crystal & space group & system & theory & remark & result \\
\hline
Al2Fe3Si (131) & Fmm2, no. 42 & - & ML-r2SCAN meta-GGA & - & E_vac − E_F 4.49 eV \\
film of V2AlC on 6H-SiC (0001) & - & - & ML-r2SCAN meta-GGA & - & specific interface energy γ_i 0.48 J m⁻² \\
a-SiO2–Ta2O5–TiO2 (84 mol% SiO2, 10.5 mol% Ta2O5, 5.5 mol% TiO2) & - & - & an ML model of a learned potential & - & mass density (ρ) 3.14 g/cm³ \\
KNbO3/BaZrO3 heterojunction (substrate: BaSnO3(001)) & - & - & an ML model of a dielectric-dependent hybrid+SOC & this method failed a lab check & valence band offset ΔE_v (positive if lower in BaZrO3) 0.58 eV \\
La2MgZnTe5 & Cmc21 & Cu on Mg's site, in the growth that favours it most & ML-r²SCAN+rVV10 with HSE06 band edges & further charges may be stable & formation energy with the Fermi level at midgap 0.41 eV \\
Sr2CuO3 & Immm & Sr migration by the vacancy mechanism, charge: 2, path: the easiest & ML-r²SCAN on a learned potential's paths & - & activation energy for migration 1.46 eV \\
Ag2PbGeSe4 & I-42m, no. 121 & Tl substituting for Pb (Tl(Pb)), optimal growth conditions for forming the defect & ML-r²SCAN with HSE06 band edges & further charges may be stable & formation energy with the Fermi level at midgap -0.14 eV \\
Sn & I41/amd, no. 141 & isolated Co solute atom & ML-r2SCAN meta-GGA & - & enthalpy of solution from the pure element 1.30 eV \\
C11H5N3O4 & P-1, no. 2 & - & ML-r²SCAN+rVV10 & - & valence-band hole effective mass 5.9 m_0 \\
InGaAs (43.75% In)/InAlAs (62.5% In) heterojunction (substrate: InAs(001)) & - & - & ML-HSE06+SOC & this method failed a lab check & valence band offset ΔE_v (positive if lower in In0.625Al0.375As) 0.26 eV \\
AuVO3 & P-4n2, no. 118 & - & ML-r²SCAN and r²SCAN+rVV10 & - & static k value 8.2 \\
Sc2C (0001) [P-3m1]/La2O3 (0001) [P-3m1] interface & - & - & ML-r²SCAN+rVV10 & this method failed a lab check & separation work 1.67 J m⁻² \\
film of Y2Au on Ge (100) & - & - & ML-r²SCAN with HSE06 band edges & this method failed a lab check & Schottky barrier height for electrons 0.19 eV \\
film of NbPt2 on In2AsP (001) & - & - & ML-r2SCAN meta-GGA & - & specific interface energy γ_i 0.89 J m⁻² \\
a-Hf0.65Al0.35O1.3N0.35 & - & - & ML-r²SCAN+rVV10 & a learned potential made the glass & modulus of elasticity 162 GPa \\
TbPO4 (110) [I41/amd]/PbF2 (111) [Fm-3m] heterostructure & - & - & ML-r²SCAN+rVV10 with HSE06 band edges & 4f levels left out & valence band offset ΔE_v (positive if lower in PbF2) -0.31 eV \\